Machine-learning estimates, not calculations

With ML-predicted r2SCAN, we obtain for Ni(i) with charge +1 in θ-Al2O3 an activation energy for migration of 0.18 eV. Calculations on migration of interstitial Cr in Si (Fd-3m) (diamond-cubic, charge +3) with surrogate r2SCAN yield a migration barrier of 1.29 eV. Calculations on Pd_i with charge +3 in Cu2O (Pn-3m) (cuprite) with ML-predicted HSE06 yield a long-range migration barrier of 0.83 eV. Calculations on interstitial Br in charge state +3 in YF3 (orthorhombic) with ML-r2SCAN yield a long-range migration barrier of 1.59 eV. Calculations on diffusing S interstitials in charge state -2 in Y2O3 (Ia-3) (bixbyite) with surrogate HSE06 yield a hopping barrier for long-range diffusion of 1.65 eV. Calculations on the interstitial Au atom carrying total charge -1 in CaF2 (Fm-3m) (fluorite-type) with ML-estimated r2SCAN yield a migration barrier of 0.94 eV. With ML-HSE06, we obtain for Cd_Y + V_Y complex [-4] in YOF (rhombohedral) a kinetic barrier to long-range diffusion of 2.79 eV. With estimated r2SCAN, we obtain for vacancy-mediated Mo diffusion in SiC (F-43m) (3C, on Si's site, paired with a vacancy of Si, charge +2) an energy barrier for diffusion (excluding formation) of 5.1 eV. Calculations on W on interstitial sites [+4] in In0.5Ga0.5As, with In and Ga in alternate (001) planes (the real alloy is mostly random) with ML-estimated r2SCAN yield a migration barrier of 1.37 eV. Calculations on Se on P moving with a neighbouring V_P carrying total charge -2 in InP (zinc-blende) with surrogate HSE06 yield a migration enthalpy of 2.45 eV. With surrogate r2SCAN, we obtain for I_S–V_S pair [+3] in ZnS (zinc-blende) a migration barrier of 1.94 eV. Calculations on Cr atom at an interstitial site with charge 0 in GaAs (F-43m) (zinc-blende) with estimated r2SCAN yield a long-range migration barrier of 0.6 eV.